Crystal & Symmetry & System & Theory & Remark & Result \\
\hline
film of NbIr$_{3}$ on InP(001) & - & - & ML-r²SCAN & - & interfacial energy 0.9 J/m2 \\
La$_{5}$Sn$_{3}$P & P6$_{3}$/mcm & - & ML-r²SCAN & - & plasma energy 0.5 eV \\
Ni$_{2}$Sc$_{2}$O$_{5}$ & C2/m & at T = 300 K & ML-r2SCAN+U & - & isotope-pure lattice thermal conductivity (LTC) 9 W/(m·K) \\
Sr$_{3}$BAs$_{3}$Ir$_{7}$ & Cmcm & - & ML-r²SCAN & - & predicted VBM–CBM gap 0.0 eV \\
(10$\bar{1}$4) LaPdPt$_{2}$ surface & R$\bar{3}$m & - & ML-RPBE & - & COOH adsorption energy using the revised PBE functional of Hammer, Hansen and Nørskov -1.3 eV \\
Nb$_{2}$Cu$_{2}$B & C2/c & B diffusion via vacancies, path: the easiest & ML-r2SCAN on a learned potential's paths & - & diffusion barrier 2.3 eV \\
WMn2C2 & Cmcm & (001) surface & ML-r²SCAN & - & work function φ 4.1 eV \\
amorphous Al46Ti23Si18B13 oxynitride with 32% N & - & - & ML-r2SCAN+rVV10 & a learned potential made the glass & tensile modulus 146 GPa \\
ZrMo$_{2}$O$_{8}$ (zirconium molybdate) & C2/m & - & ML-r²SCAN & - & formation energy from the elements -2.5 eV atom⁻¹ \\
Pnnm CuSe$_{2}$(101)/Pmc2$_{1}$ InGaN$_{2}$(110) [wurtzite (10-10)] & - & - & ML-r2SCAN+rVV10 with HSE06 band edges & this method failed a lab check & n-type Schottky barrier height 0.3 eV \\
glassy Ge$_{51}$Te$_{43}$Se$_{6}$ & - & - & ML-r2SCAN with HSE06's shift & a learned potential made the glass; this method failed a lab check & predicted optical band gap E$_{g}$ from the Tauc plot 0.4 eV \\
P4/nmm PbClF(001) grown on Pm$\bar{3}$m SrTiO$_{3}$(100), fit 2 & - & - & ML-r2SCAN+rVV10 & this method failed a lab check & work of separation W$_{sep}$ 0.5 J/m2 \\
Cu2NiSiO5 & P-1 & (001) surface & ML-r²SCAN & - & E$_{vac}$ − E$_{VBM}$ 5.7 eV \\
β-Ga$_{0.5}$Al$_{1.5}$O$_{3}$/β-Ga$_{2}$O$_{3}$ heterojunction, coherently strained to ($\bar{2}$01)-oriented β-Ga$_{2}$O$_{3}$ & - & - & an ML model of a dielectric-dependent hybrid+SOC & this method failed a lab check & valence band offset of the first layer with respect to the second layer -0.3 eV \\
rubidium potassium plutonium oxide (RbK2PuO5) & Immm, No. 71 & - & ML-r2SCAN+U & without LO-TO splitting & highest Γ-point phonon frequency 749 cm⁻¹ \\
K$_{2}$TePd$_{3}$Se$_{3}$ & Fmmm & - & ML-r2SCAN+rVV10 & - & formation energy from the elements -0.7 eV atom⁻¹ \\
(10$\bar{1}$0) MgAs surface & P6$_{3}$/mmc & - & ML-GGA-PBEsol & - & work function φ 4.3 eV \\
Rb$_{2}$AgNbS$_{4}$ & Fddd & H interstitial (H$_{i}$) & ML-r2SCAN+rVV10 with HSE06 band edges & further charges may be stable & (0/−1) charge transition level above the VBM 2.3 eV \\
In0.1875Al0.8125P/In0.125Al0.875As0.375P0.625 on AlAs0.9375P0.0625(001) & - & - & ML-HSE06+SOC & this method failed a lab check & conduction band offset of the second layer with respect to the first layer 0.1 eV \\
HfW$_{2}$O$_{8}$ (hafnium tungstate) & P2$_{1}$3 & substitutional vanadium on the W site & ML-HSE06 & further charges may be stable & (0/−1) charge transition level above the VBM 1.7 eV \\
glassy 86.4SiO$_{2}$-11.4Sc$_{2}$O$_{3}$-2.3La$_{2}$O$_{3}$ (mol%) & - & - & ML-HSE06 & a learned potential made the glass & predicted band gap E$_{g}$ including band-tail states 5.8 eV \\
Sr$_{3}$PdZr$_{2}$Sn$_{3}$ & P$\bar{6}$2m & - & ML-r²SCAN & - & formation energy from the elements -0.6 eV atom⁻¹ \\
Mg2Cd3TeS4 & I-4m2 & Sb on Te's site & ML-r2SCAN+rVV10 with HSE06 band edges & further charges may be stable & (0/−1) charge transition level above the VBM 1.0 eV \\
RuCa$_{2}$ & Pnnm & at T = 300 K & ML-r²SCAN & - & isotope-pure lattice thermal conductivity (LTC) 3 W/(m·K) \\
melt-quenched amorphous Co$_{76}$Zn$_{12}$P$_{12}$ & - & - & ML-r²SCAN & a learned potential made the glass & energy of formation from the elements 0.0 eV atom⁻¹ \\
Pb(111) coating on orthorhombic perovskite-structured LaScO$_{3}$(100) & - & - & ML-r2SCAN+rVV10 & this method failed a lab check & work of separation W$_{sep}$ 0.6 J/m2 \\
monolayer ZrS$_{3}$ contacted by Zn(10$\bar{1}$0) & - & - & ML-r2SCAN+rVV10 with HSE06 band edges & this method failed a lab check & n-type Schottky barrier height 0.1 eV \\
Co$_{3}$SnN & Fd$\bar{3}$m & - & ML-r2SCAN+rVV10 & - & modulus of rigidity 92 GPa \\
(100) Nb$_{6}$RuAu surface & Pm$\bar{3}$ & - & ML-GGA-PBEsol & - & E$_{surf}$ 2.7 J/m2 \\
Er5Si3 on Si(111), with segregated Al & - & - & ML-r2SCAN with HSE06 band edges & this method failed a lab check; 4f levels left out & n-type Schottky barrier height 0.3 eV \\
(011) IrGe surface & Pnma & - & ML-BEEF-vdW, on RPBE's structures & - & E$_{ads}$ of CO (BEEF-vdW) -1.5 eV \\
F$\bar{4}$3m CdTe(110)/Fd$\bar{3}$m Si(111) interface & - & - & ML-r2SCAN+rVV10 with HSE06 band edges & - & valence band offset of the film with respect to the substrate -0.7 eV \\